Cs2NICl5 (P4/mmm)
functional: ML-HSEsol
estimated Eg: 1.5 eV

monoclinic Pb8Ti15GeO48 (No. 8), Sb on the Ti site, at the allowed chemical potentials that minimize its formation energy
functional: ML-r²SCAN with HSE06 band edges
remark: further charges may be stable
ΔHf (EF = E_VBM + Eg/2): -0.8 eV

Mo3Ga on ZnO(0001)
functional: ML-r²SCAN with HSE06 band edges
remark: this method failed a lab check
electron injection barrier: -0.3 eV

P63/mmc TaS2(0001) on P4/nmm NdSF(001)
functional: ML-r²SCAN+rVV10 with HSE06 band edges
remark: this method failed a lab check; 4f levels left out
electron injection barrier: 1.0 eV

amorphous SiO2/HfO2 with a mixed-oxide dipole layer (50% Ce, 50% V)
functional: ML-r²SCAN
remark: a learned potential made the glass; this method failed a lab check; the HfO2 is largely crystalline
Vth change: -0.44 V

rhombohedral LaInSe2 (No. 166)
functional: ML-r²SCAN+rVV10
compression modulus: 37 GPa

a-Zr0.6Lu0.4O1.8 on top of 4H-SiC
functional: ML-r²SCAN with hybrid band edges
remark: a learned potential made the glass; this method failed a lab check
CBO (insulator relative to the semiconductor): 0.4 eV

orthorhombic Na2Cr2O7(010) (No. 36)
functional: ML-r²SCAN+rVV10
ionization energy: 7.6 eV

RuB2 on F-terminated diamond(001)
functional: ML-r²SCAN
interface energy per unit area: -2.0 J/m²

junction between Al0.375Ga0.625As0.4375Sb0.5625 and AlSb, strained to InAs0.625Sb0.375 (001)
functional: ML-HSE06 + SOC
remark: this method failed a lab check
band offset CBM(second layer) − CBM(first layer): 0.7 eV

Hf2ScC3 (P-3m1)
functional: ML-PBEsol + SOC
intrinsic resistivity at 300 K: 10 micro-ohm cm

In0.1875Ga0.8125As0.3125Sb0.6875/Al0.8125Ga0.1875As on GaSb(001)
functional: ML-HSE06 + SOC
remark: this method failed a lab check
band offset CBM(second layer) − CBM(first layer): 0.3 eV

tetragonal Cs15K3TaCu3Se3O10 (No. 79)
functional: ML-r²SCAN+rVV10
estimated Eg: 1.4 eV

orthorhombic Sc2MnO5(OH) (No. 31)
functional: ML-r²SCAN, quasi-harmonic to first order
r²SCAN orientation-averaged coefficient of linear thermal expansion at 300 K: 7 ppm/°C

cubic Hg30TiSe32 (No. 215)
functional: ML-r²SCAN+rVV10
compression modulus: 52 GPa

monolayer MoSSe (S side down) on Pb(110)
functional: ML-r²SCAN+rVV10 with HSE06 band edges
remark: this method failed a lab check
electron injection barrier: 0.2 eV